At the ML-HSE06 on a learned potential's paths level, vacancy-mediated O self-diffusion in AsAlO3 (Pnma, No. 62) (ion charge: -2, path: the easiest) shows an activation energy for migration of 0.8 eV.

According to ML-HSE06 on a learned potential's paths, Lu migration by the interstitial mechanism in Lu2ZrO5 (C2/m) (charge: 2, path: the easiest) has an activation energy for migration of 1.5 eV.

According to ML-HSE06 on a learned potential's paths, vacancy-mediated Sr self-diffusion in strontium hafnium oxide (Sr4HfO6) (R-3c, No. 167) (ion charge: 2, path: the easiest) has an activation energy for migration of 1.5 eV.

At the ML-r2SCAN+U on a learned potential's paths level, O migration by the interstitial mechanism in LaSnO3 (Pnma) (charge: -2, path: the easiest) shows an activation energy for migration of 0.7 eV.

According to ML-r2SCAN+rVV10 on a learned potential's paths, vacancy-mediated Cd self-diffusion in cadmium beryllium sulfide (Cd3BeS8) (R3, No. 146) (ion charge: 1, path: the easiest) has an activation energy for migration of 0.8 eV.

At the ML-r2SCAN on a learned potential's paths level, Cu_i diffusion in pyrite-type copper disulphide (path: the easiest) shows an activation energy for migration of 0.3 eV.

According to ML-r2SCAN on a learned potential's paths, vacancy-mediated Zn self-diffusion in zinc molybdenum sulfide (ZnMoS4) (R3, No. 146) (ion charge: 2, path: the easiest) has an activation energy for migration of 0.9 eV.

According to ML-r2SCAN on a learned potential's paths, N migration by the vacancy mechanism in Zr2Si4AsN7 (P21/m) (charge: -3, path: the easiest) has an activation energy for migration of 1.8 eV.